Approximate values from a learned model for possibly hypothetical materials (not simulated directly):

[ML-r²SCAN] TiZrC in P-62m: elastic stiffness constant C12 = 91 GPa
[ML-r²SCAN] Y5ScSe6 in C2/m: elastic stiffness constant C12 = 48 GPa
[ML-r²SCAN] Ba2RhGe7 in P4mm: elastic stiffness constant C12 = 43 GPa
[ML-r²SCAN] Ca2Ir3Al in R-3m: elastic stiffness constant C12 = 107 GPa
[ML-r²SCAN] Rb2In2Ge3O10 in Fdd2: elastic stiffness constant C12 = 34 GPa
[ML-r²SCAN] NdMn2Al8Cu2 in I4/mmm: elastic stiffness constant C12 = 43 GPa
[ML-r²SCAN] La2NiZn3Ga4 in P-4m2: elastic stiffness constant C12 = 40 GPa
[ML-r²SCAN] PuRh2Te2 in I4/mmm: elastic stiffness constant C12 = 63 GPa
[ML-r²SCAN] CaLaSc2TiAl4 in Amm2: elastic stiffness constant C12 = 51 GPa
[ML-r²SCAN] Sr3HfSn2O9 in P-3m1: elastic stiffness constant C12 = 97 GPa
[ML-r²SCAN] HfNb5V4 in P4/mmm: elastic stiffness constant C12 = 105 GPa
[ML-r²SCAN] SnMgSiS4 in P2_1/m: elastic stiffness constant C12 = 17 GPa
[ML-r²SCAN] Ba4TaSiAsSe4 in P23: elastic stiffness constant C12 = 23 GPa
[ML-r²SCAN] La2RhIrN2 in Pmmm: elastic stiffness constant C12 = 88 GPa
[ML-r2SCAN+rVV10] C14H18Br2Si2Pd in P-1: elastic stiffness constant C12 = 7 GPa
[ML-r²SCAN] PdCuPtAl in F-43m: elastic stiffness constant C12 = 188 GPa
[ML-r2SCAN+U] AlVGaAgRh2F12 in C2/c: elastic stiffness constant C12 = 53 GPa
[ML-r²SCAN] Cr2NiCo9 in P4/mmm: elastic stiffness constant C12 = 143 GPa
[ML-r²SCAN] Sm4Pd2Sn5 in C2/m: elastic stiffness constant C12 = 54 GPa
[ML-r²SCAN] Ba3Lu2UO9 in P1: elastic stiffness constant C12 = 80 GPa
[ML-r²SCAN] PdCr3O6 in R-3: elastic stiffness constant C12 = 156 GPa
[ML-r²SCAN] CoAg2Te4 in C2/m: elastic stiffness constant C12 = 41 GPa
[ML-r²SCAN] MgNb2V5Mo2 in P-3m1: elastic stiffness constant C12 = 132 GPa
[ML-r²SCAN] Ca3La3Y3Sc2Cu3S16 in R-3m: elastic stiffness constant C12 = 46 GPa